ML-r²SCAN+rVV10 gives the (100) surface of TiHgSnSe4 [P4/nbm] an ionization potential of 5.40 eV.
ML-r²SCAN+U predicts that the tetragonal KTlCu2F6(310) surface [I422, no. 97] has an ionization potential of 6.66 eV.
ML-r²SCAN+D4 predicts that the monoclinic Ba4Co2As10Se9(001) surface [P21/m, no. 11] has an ionization potential of 4.81 eV.
ML-r²SCAN+U predicts that the clinopyroxene CaMnGe2O6(13-1) surface has an ionization potential of 5.45 eV.
ML-r²SCAN+rVV10 gives the (0001) surface of ScOF [R-3m] an ionization potential of 7.68 eV.
ML-r²SCAN gives the rhombohedral SrMnO3(11-20) surface [R3c, no. 161] an ionization potential of 6.18 eV.
ML-r²SCAN gives the orthorhombic TiTaN3(111) surface [Ibca, no. 73] an ionization potential of 5.91 eV.
ML-r²SCAN predicts that the monoclinic RbHgVO4(010) surface [C2/c, no. 15] has an ionization potential of 6.32 eV.
ML-r²SCAN+U gives the triclinic FeVMoO7(-112) surface [P-1, no. 2] an ionization potential of 7.73 eV.
ML-r²SCAN gives the monoclinic C18H6Br2N2O2(10-2) surface [P21/c, no. 14] an ionization potential of 5.58 eV.
ML-r²SCAN gives the monoclinic TlFeTe2(011) surface [P21/c, no. 14] an ionization potential of 4.80 eV.
ML-r²SCAN predicts that the hexagonal Zn2Sc2O5(10-14) surface [P63/mmc, no. 194] has an ionization potential of 5.51 eV.
ML-r²SCAN predicts that the triclinic MgBi6V4O20(001) surface [P-1, no. 2] has an ionization potential of 6.68 eV.
ML-r²SCAN predicts that the monoclinic FeIn(AsO4)2(112) surface [C2/m, no. 12] has an ionization potential of 7.71 eV.
ML-r²SCAN predicts that the tetragonal CsNaCdS2(001) surface [I-4m2, no. 119] has an ionization potential of 3.04 eV.
ML-r²SCAN gives the monoclinic Sr8Hf3GeO16(21-1) surface [P21/m, no. 11] an ionization potential of 4.27 eV.
ML-r²SCAN+rVV10 predicts that the orthorhombic Ho3O4Br(110) surface [Cmcm, no. 63] (remark: 4f levels left out) has an ionization potential of 6.12 eV.
ML-r²SCAN gives the orthorhombic Ti2SiO6(011) surface [Ibam, no. 72] an ionization potential of 8.17 eV.
ML-r²SCAN predicts that the monoclinic Li2Si17Ag4As6P8(010) surface [Cc, no. 9] has an ionization potential of 4.93 eV.
ML-r²SCAN+U predicts that the monoclinic PdFeOF3(100) surface [P21/m, no. 11] has an ionization potential of 6.80 eV.
ML-r²SCAN predicts that the orthorhombic La2CrN4(103) surface [Pnma, no. 62] has an ionization potential of 3.96 eV.
ML-r²SCAN predicts that the trigonal CsLaF4(11-20) surface [P3m1, no. 156] has an ionization potential of 7.49 eV.
ML-r²SCAN predicts that the (110) surface of Bi12SiO20 [I23] has an ionization potential of 5.47 eV.
ML-r²SCAN gives the (001) surface of MgAl2O4 [P21] an ionization potential of 6.96 eV.